# Estimates from a network trained on simulations for real and hypothetical materials (not first-principles results)

At the ML-r2SCAN level, amorphous SiO2/HfO2 with an oxide layer of 75% Ge and 25% Nb (remark: a learned potential made the glass; this method failed a lab check; the HfO2 is largely crystalline) shows a V$_t$ shift of -0.105 V.
At the ML-r2SCAN level, an amorphous SiO$_2$/HfO$_2$ stack with an oxide layer whose cations are 75% tantalum and 25% lead (remark: a learned potential made the glass; this method failed a lab check; the HfO2 is largely crystalline) shows a V$_t$ shift of -0.377 V.
According to ML-r2SCAN, an amorphous SiO$_2$/HfO$_2$ stack with an oxide layer whose cations are 50% phosphorus and 50% tungsten (remark: a learned potential made the glass; this method failed a lab check; the HfO2 is largely crystalline) has a V$_t$ shift of -0.353 V.
At the ML-r2SCAN level, an amorphous SiO$_2$/HfO$_2$ stack with an oxide layer whose cations are 50% mercury and 50% scandium (remark: a learned potential made the glass; this method failed a lab check; the HfO2 is largely crystalline) shows a V$_t$ shift of -0.597 V.
At the ML-r2SCAN level, an amorphous SiO$_2$/HfO$_2$ stack with an oxide layer whose cations are 50% aluminum and 50% tellurium (remark: a learned potential made the glass; this method failed a lab check; the HfO2 is largely crystalline) shows a V$_t$ shift of -0.374 V.
According to ML-r2SCAN, amorphous SiO2/HfO2 with an oxide layer of 75% Ca and 25% Gd (remark: a learned potential made the glass; this method failed a lab check; the HfO2 is largely crystalline) has a V$_t$ shift of -0.781 V.
According to ML-r2SCAN, amorphous SiO2/HfO2 with an oxide layer of 75% Ti and 25% In (remark: a learned potential made the glass; this method failed a lab check; the HfO2 is largely crystalline) has a V$_t$ shift of -0.088 V.
At the ML-r2SCAN level, an amorphous SiO$_2$/HfO$_2$ stack with an oxide layer whose cations are 75% niobium and 25% boron (remark: a learned potential made the glass; this method failed a lab check; the HfO2 is largely crystalline) shows a V$_t$ shift of -0.222 V.
According to ML-r2SCAN, amorphous SiO2/HfO2 with an oxide layer of 50% In and 50% Mo (remark: a learned potential made the glass; this method failed a lab check; the HfO2 is largely crystalline) has a V$_t$ shift of -0.205 V.
At the ML-r2SCAN level, amorphous SiO2/HfO2 with an oxide layer of 75% Gd and 25% Tc (remark: a learned potential made the glass; this method failed a lab check; the HfO2 is largely crystalline) shows a V$_t$ shift of -0.374 V.
According to ML-r2SCAN, amorphous SiO2/HfO2 with an oxide layer of 75% Cs and 25% Gd (remark: a learned potential made the glass; this method failed a lab check; the HfO2 is largely crystalline) has a V$_t$ shift of -1.772 V.
According to ML-r2SCAN, (Eu,Lu)O$_x$-inserted amorphous SiO$_2$/HfO$_2$ at a cation dose of 10.9×10¹⁴ cm⁻² (50% Eu, 50% Lu) (remark: a learned potential made the glass; this method failed a lab check; the HfO2 is largely crystalline) has a V$_t$ shift of -0.353 V.
According to ML-r2SCAN, an amorphous SiO$_2$/HfO$_2$ stack with an oxide layer whose cations are 75% lutetium and 25% yttrium (remark: a learned potential made the glass; this method failed a lab check; the HfO2 is largely crystalline) has a V$_t$ shift of -0.270 V.
At the ML-r2SCAN level, an amorphous SiO$_2$/HfO$_2$ stack with an oxide layer whose cations are 75% uranium and 25% aluminum (remark: a learned potential made the glass; this method failed a lab check; the HfO2 is largely crystalline) shows a V$_t$ shift of -0.115 V.
According to ML-r2SCAN, amorphous SiO2/HfO2 with an oxide layer of 50% Al and 50% Gd, at 3.6×10¹⁴ cations/cm² (remark: a learned potential made the glass; this method failed a lab check; the HfO2 is largely crystalline) has a V$_t$ shift of -0.207 V.
According to ML-r2SCAN, amorphous SiO2/HfO2 with an oxide layer of 75% P and 25% W (remark: a learned potential made the glass; this method failed a lab check; the HfO2 is largely crystalline) has a V$_t$ shift of -0.462 V.
According to ML-r2SCAN, amorphous SiO$_2$/HfO$_2$ with a dipole layer of In oxide (3.6×10¹⁴ cations/cm²) (remark: a learned potential made the glass; this method failed a lab check; the HfO2 is largely crystalline) has a V$_t$ shift of -0.168 V.
According to ML-r2SCAN, amorphous SiO2/HfO2 with an oxide layer of 75% U and 25% Sr (remark: a learned potential made the glass; this method failed a lab check; the HfO2 is largely crystalline) has a V$_t$ shift of -0.350 V.
At the ML-r2SCAN level, amorphous SiO2/HfO2 with an oxide layer of 75% Ga and 25% B (remark: a learned potential made the glass; this method failed a lab check; the HfO2 is largely crystalline) shows a V$_t$ shift of 0.097 V.
According to ML-r2SCAN, an amorphous SiO$_2$/HfO$_2$ stack with an oxide layer whose cations are 75% scandium and 25% samarium (remark: a learned potential made the glass; this method failed a lab check; the HfO2 is largely crystalline) has a V$_t$ shift of -0.225 V.
According to ML-r2SCAN, an amorphous SiO$_2$/HfO$_2$ stack with an oxide layer whose cations are 50% actinium and 50% aluminum (remark: a learned potential made the glass; this method failed a lab check; the HfO2 is largely crystalline) has a V$_t$ shift of -0.337 V.
At the ML-r2SCAN level, an amorphous SiO$_2$/HfO$_2$ stack with an oxide layer whose cations are 75% tin and 25% indium (remark: a learned potential made the glass; this method failed a lab check; the HfO2 is largely crystalline) shows a V$_t$ shift of -0.043 V.
According to ML-r2SCAN, an amorphous SiO$_2$/HfO$_2$ stack with an oxide layer whose cations are 50% aluminum and 50% boron (remark: a learned potential made the glass; this method failed a lab check; the HfO2 is largely crystalline) has a V$_t$ shift of 0.027 V.
At the ML-r2SCAN level, an amorphous SiO$_2$/HfO$_2$ stack with an oxide layer whose cations are 75% strontium and 25% beryllium (remark: a learned potential made the glass; this method failed a lab check; the HfO2 is largely crystalline) shows a V$_t$ shift of -0.956 V.